compound, space group, case, functional, change of net moment [μB]
Bi6TeO12, "R-3, #148", "neutral V_Bi, at the Bi-rich extreme", ML-r²SCAN, 1.01
Sc2NiCdC, "P4/mmm, #123", "neutral V_Ni, at the Ni-rich extreme", ML-r²SCAN, -0.01
Ta4AlC3 MAX phase, -, "neutral V_Al, at the Al-rich extreme", ML-r²SCAN, 0.00
ordered In0.125Al0.875N, "Cm, #8", "neutral V_N, at the N-rich extreme", ML-r²SCAN, 0.97
NiCo2Se4, "Fd-3m, #227", "neutral V_Ni, at the Ni-rich extreme", ML-r²SCAN, 0.01
MgTe, Pnma, "neutral Mg vacancy, Mg-rich", ML-r2SCAN+rVV10, 0.05
Ba2SrZn6AgPd2, "Pmn2_1, #31", "neutral V_Zn, at the Zn-rich extreme", ML-r²SCAN, -0.01
AgTe2, Pa-3, "neutral Te vacancy, Te-rich", ML-r²SCAN, 0.00